ML-DFT (r2SCAN) gives amorphous Mo61Zr39 (remark: a learned potential made the glass; the modulus is about 15% above a fully relaxed glass's) a Young's modulus of 102 GPa.
ML-DFT (r2SCAN) predicts that Ga3Al2As3S3 (space group Pmm2) has an estimated band gap of 1.66 eV.
ML-r2SCAN+rVV10 gives Sr6PSeN4 (space group Cmce, #64) an estimated band gap of 0.00 eV.
ML-HSE06 + SOC predicts that GaAs0.4375Sb0.5625/In0.4375Al0.5625As0.1875Sb0.8125 on In0.875Ga0.125As(110) (remark: this method failed a lab check) has a hole barrier from the first layer into the second of -0.03 eV.
ML-r2SCAN with HSE06's shift predicts that amorphous Si79B21 oxynitride with 7% N (remark: a learned potential made the glass; this method failed a lab check) has an estimated Tauc gap of 6.88 eV.
ML-DFT (r2SCAN) gives TiSn3O8 (space group P2, #3) an estimated band gap of 2.89 eV.
ML-DFT (r2SCAN) gives amorphous Ta93Ni2B5 (remark: a learned potential made the glass) a density of 15.66 g/cm³.
ML-r2SCAN+rVV10 gives CsSbMn4Te3 (space group Amm2, #38) an estimated band gap of 1.24 eV.
ML-DFT (r2SCAN) predicts that W3V in contact with amorphous Al2O3, with 4.5 interfacial O atoms per nm² (remark: a learned potential made the glass) has a unrelaxed work of separation of 2.17 J/m².
ML-DFT (r2SCAN) predicts that Ca6TeWO12 (space group C2/m, #12) has an electronic permittivity of 3.68.
ML-r2SCAN+rVV10 predicts that a (01-11)-oriented surface of Au9Bi3Hf2 (space group P-3m1, #164) has a surface energy of 0.96 J/m2.
ML-DFT (r2SCAN) gives the (20-21) surface of Y2NiAs2 (space group P6mm) a surface energy of 1.25 J/m2.